Machine-learning estimates (not calculations):

With ML-RPBE, we obtain for the Zn9Co (010) surface in Cmcm, #63 a DFT (RPBE) adsorption energy for H* of 0.15 eV.
With ML-r2SCAN+rVV10 with HSE06 band edges, we obtain for the rhombohedral CuGaO2(01-12)/cubic SiGe(110) heterojunction, lattice match 2 a valence band offset ΔEv (positive if lower in SiGe) of -1.37 eV.
Calculations on Cl on the O site (Cl_{O}) in SrSc2Se4O12 in P-1, #2 with ML-HSE06 (remark: further charges may be stable) yield a trap level Et − Ev (0/−1) of 3.26 eV.
With ML-r2SCAN+rVV10, we obtain for the Pd(111)–single-layer ZrS2 interface an unrelaxed interfacial cleavage energy of 1.60 J/m².
With ML-r2SCAN, we obtain for Cr8WNb3 in P3m1, #156 a bulk modulus B of 248 GPa.
With ML-r2SCAN+rVV10, we obtain for Fm-3m BaS(100) on Cmcm NiB(010) (remark: this method failed a lab check) a separation work of 0.94 J/m².
With ML-r2SCAN with HSE06 band edges, we obtain for TiSb2 on 3C-SiC(001) (remark: this method failed a lab check) an n-type Schottky barrier of 0.29 eV.
Calculations on the Ga2Pd6Mn (001) surface in C2/m, #12 with ML-r2SCAN yield a specific surface energy of 1.46 J/m².
With ML-r2SCAN+rVV10, we obtain for amorphous B57H20Ga11O12 at 2.338 g/cm³ (remark: a learned potential made the glass) an E-modulus of 225 GPa.
Calculations on β-Al0.75In0.25GaO3/β-Al1.5Ga0.5O3 on β-Ga2O3(001) with an ML model of a dielectric-dependent hybrid + spin-orbit coupling (remark: this method failed a lab check) yield a valence band offset ΔEv (positive if lower in β-Al1.5Ga0.5O3) of 0.25 eV.
Calculations on the NiSi2(110)–single-layer SnO interface with ML-r2SCAN+rVV10 yield an unrelaxed interfacial cleavage energy of 0.92 J/m².
Calculations on the (101) surface of BaPd2S3 in I41/amd (from the bulk band edges) with ML-r2SCAN yield an ionization energy of 3.98 eV.
With ML-r2SCAN, we obtain for a stack with a mixed oxide of neodymium (75%) and niobium (25%) between amorphous SiO2 and amorphous HfO2 (remark: a learned potential made the glass; this method failed a lab check; the HfO2 is largely crystalline) a Vt shift of -0.431 V.
Calculations on FeAsO4 in Imma, #74 with ML-r2SCAN+U (remark: without LO-TO splitting) yield a top zone-centre optical mode of 922 cm⁻¹.
Calculations on amorphous Co–W–B–P alloy (61 at.% Co, 9 at.% W, 16 at.% B and 14 at.% P) with ML-r2SCAN (remark: a learned potential made the glass) yield an E_form of -0.07 eV per atom.
With ML-r2SCAN+U, we obtain for CoBiBa2O5 in Ima2, #46 (at 300 K) a κ_lat without phonon-isotope scattering of 1.47 W/(m K).